Learned estimates of DFT results:

crystal & space group & method & r2SCAN gap with the coupling [eV] \\
\hline
RbK2GdF6 & C2/m & ML-r2SCAN + SOC & 6.39 \\
ZrCsCuSe$_{3}$ & P2$_{1}$/m & ML-r2SCAN + SOC & 0.41 \\
MgRb$_{2}$P$_{2}$O$_{7}$ & P4$_{2}$/mnm & ML-r2SCAN + SOC & 5.49 \\
Rb3YLu2S6 & C2/m & ML-r2SCAN + SOC & 2.61 \\
SnMgAsP & Cc & ML-r2SCAN + SOC & 1.33 \\
Si22H28Br2S9 & C2 & ML-r2SCAN + SOC & 2.66 \\
Cs$_{8}$Sb$_{2}$Se & Immm & ML-r2SCAN + SOC & 0.89 \\
monoclinic AgBe9BaSb7P12S & C2 & ML-r2SCAN + SOC & 0.52 \\